Machine-learning estimates, not calculations

compound & space group & system & theory & result \\
\hline
ZnO & P63mc & interstitially diffusing Ni, q = +1, wurtzite & ML-estimated r2SCAN & migration energy 0.49 eV \\
AlAs & F-43m & Al-site Sb with an adjacent Al vacancy with charge -1, zinc-blende & ML-estimated r2SCAN & diffusion barrier 2.1 eV \\
4H-SiC & - & interstitial N atom in the -3 charge state & surrogate r2SCAN & migration enthalpy 2.47 eV \\
TaC & Fm-3m & Si migration by the vacancy mechanism, rock-salt, on C's site, paired with a vacancy of C & ML-r2SCAN & activation energy for migration 4.21 eV \\
BN & - & -3 state of La_B + V_B complex, zinc-blende & ML-predicted HSE06 & migration enthalpy 3.92 eV \\
tetragonal ZrO2 & - & Mg in interstitial configuration in the +2 charge state & surrogate r2SCAN & migration barrier 2.06 eV \\
LiTaO3 & R3c & N_O-V_O pair with charge -1, rhombohedral & estimated r2SCAN & energy barrier for diffusion (excluding formation) 3.35 eV \\
TiO2 & P42/mnm & H on interstitial sites carrying total charge -1, rutile & ML-predicted r2SCAN & migration barrier 0.76 eV \\